Rough figures, taken from calculations and perturbed at random.

For the electron barrier from the first layer into the second for AlAs0.4375P0.0625Sb0.5/CdS0.9375Te0.0625 on InP(110) (remark: this method failed a lab check: barrier for electrons), the approximate HSE06 + SOC value is about -0.9 eV.
With the approximate HSE06 + SOC functional, the electron barrier from the first layer into the second for the AlAs1−xPx (x = 0.8125)/AlxGa1−xP (x = 0.25) interface, coherently strained to (001)-oriented Al0.375Ga0.625P works out to 0.25 eV.
Question: For the In0.875Ga0.125As0.375P0.625/InxAl1−xAs (x = 0.5625) interface, coherently strained to (001)-oriented InP, what is the electron barrier from the first layer into the second in approximate HSE06 + SOC? Answer: 0.16 eV.
Based on approximate HSE06 + SOC, the electron barrier from the first layer into the second for the AlxGa1−xP (x = 0.5)/GaP interface, coherently strained to (001)-oriented GaP is estimated at about 0.3 eV.
The approximate HSE06 + SOC functional places the electron barrier from the first layer into the second for the InxGa1−xSb (x = 0.0625)/In0.0625Ga0.9375As0.25Sb0.75 interface, coherently strained to (001)-oriented InAs at about -0.24 eV.
The table lists the approximate HSE06 + SOC electron barrier from the first layer into the second for the GaN/In0.125Al0.375Ga0.5N interface, coherently strained to (0001)-oriented GaN as -0.14 eV.
For the β-(AlxGa1−x)2O3 (x = 0.375)/β-Al0.5In0.25Ga1.25O3 interface, coherently strained to (001)-oriented β-Ga2O3, we find the approximate dielectric-dependent hybrid + SOC electron barrier from the first layer into the second to be -0.34 eV.
According to approximate HSE06 + SOC, the electron barrier from the first layer into the second for the AlxGa1−xAs (x = 0.9375)/AlAs1−xPx (x = 0.75) interface, coherently strained to (001)-oriented GaAs equals -0.22 eV.
The electron barrier from the first layer into the second for the Si1−xGex (x = 0.75)/Si1−xGex (x = 0.59375) interface, coherently strained to (001)-oriented Si0.40625Ge0.59375, according to approximate HSE06 + SOC, is about -0.04 eV.
The electron barrier from the first layer into the second for the Al0.3125Ga0.6875As0.125Sb0.875/InAs interface, coherently strained to (001)-oriented InAs, according to approximate HSE06 + SOC, is about -1.05 eV.
Question: For InAs0.5625P0.4375/In0.8125Al0.1875As on In0.875Ga0.125As(001), what is the electron barrier from the first layer into the second in approximate HSE06 + SOC? Answer: about 0.1 eV.
In this work, the electron barrier from the first layer into the second for the ZnxCd1−xTe (x = 0.0625)/CdxMg1−xTe (x = 0.6875) interface, coherently strained to (110)-oriented CdTe at the approximate HSE06 + SOC level is about 0.2 eV.
Note on the MgS1−xTex (x = 0.0625)/ZnSe interface, coherently strained to (001)-oriented ZnSe: electron barrier from the first layer into the second with approximate HSE06 + SOC is -0.6 eV.
The electron barrier from the first layer into the second for In0.6875Ga0.3125P/GaAs0.8125P0.1875 on GaAs(001), according to approximate HSE06 + SOC, is -0.1 eV.
